Task: estimate the ML-DFT (r2SCAN) result for Gd$_8$ZnAg$_6$Au (Pmm2).
Answer: reflectance at the dip 38.1 %

Q: What does ML-DFT (r2SCAN) give for Ni$_3$PtSb$_4$ (R3)?
A: The reflectance at the dip is 53.3 %.

Q: What does ML-DFT (r2SCAN) give for BaLaPt$_2$In$_4$ (Amm2)?
A: The reflectance at the dip is 50.0 %.

Task: estimate the ML-DFT (r2SCAN) result for LaMgPd$_2$Al (P4/nmm).
Answer: reflectance at the dip 38.9 %

Task: estimate the ML-DFT (r2SCAN) result for Ba$_7$SrMg$_5$Zn$_2$ (Cm).
Answer: reflectance at the dip 48.7 %

Q: What does ML-DFT (r2SCAN) give for ScRhZn (F-43m)?
A: The reflectance at the dip is 45.2 %.

Task: estimate the ML-DFT (r2SCAN) result for Mo$_3$Ru$_5$ (Amm2).
Answer: reflectance at the dip 62.9 %

Task: estimate the ML-DFT (r2SCAN) result for Fe$_5$RhPt$_2$ (I4/mmm).
Answer: reflectance at the dip 51.6 %

Task: estimate the ML-DFT (r2SCAN) result for ZrCuIr$_2$Pt$_{21}$Rh$_3$ (Immm).
Answer: reflectance at the dip 66.1 %

Task: estimate the ML-DFT (r2SCAN) result for V$_4$Ga$_2$C (Fd-3m).
Answer: reflectance at the dip 48.6 %

Task: estimate the ML-DFT (r2SCAN) result for Ti$_2$IrPd$_2$RhAl$_2$ (P4/mmm).
Answer: reflectance at the dip 41.1 %

Task: estimate the ML-DFT (r2SCAN) result for Y$_6$RhP$_2$S$_3$ (C2/m).
Answer: reflectance at the dip 24.0 %